# Learned estimates of DFT results for known or invented materials (not first-principles results)

Q: What does ML-r²SCAN+rVV10 give for a neutral Se vacancy in Sb2Se3 [P21/c] (Se-rich)?
A: The E_f is 1.35 eV.

Task: estimate the ML-r²SCAN+rVV10 result for a neutral Ga monovacancy in ordered In0.5Ga0.5Sb2 [P-3m1, trigonal] (in the gallium-rich limit).
Answer: E_f 1.09 eV